TiAl2Sr3O8 (space group P-3m1); ML-DFT-r2SCAN; static dielectric constant 35.2
amorphous Si51Mo49 oxide; ML-DFT-r2SCAN (remark: a learned potential made the glass); DC dielectric constant 6.94
Na2Si3P3 (space group C2/m); ML-DFT-r2SCAN; predicted VBM–CBM gap 1.58 eV
Pb(111) on VB(101) (CrB structure); ML-r2SCAN+rVV10 (remark: this method failed a lab check); interfacial cleavage energy 1.82 J m-2